Properties predicted by machine learning for known or invented materials (not calculations).

| crystal | symmetry | functional | plasma frequency [eV] |
|---|---|---|---|
| Hf2Co2SnSb | P-4m2 | ML-r2SCAN meta-GGA | 2.9 |
| CaNiCoPd₂ | I4̄m2 | ML-r2SCAN meta-GGA | 4.0 |
| MgZrTi2N | P4/mmm | ML-r2SCAN meta-GGA | 2.9 |
| YScAlIn | F4̄3m | ML-r2SCAN meta-GGA | 3.5 |
| Zr₂RhPd | Amm2 | ML-r2SCAN meta-GGA | 3.9 |
| LuAu6Bi2 | Immm | ML-r2SCAN+rVV10 | 4.3 |
| Ba₂LaIr₅W₃Au₆ | P3m1 | ML-r2SCAN meta-GGA | 3.0 |
| BaAg₆Ge₂ | P4/mmm | ML-r2SCAN meta-GGA | 4.9 |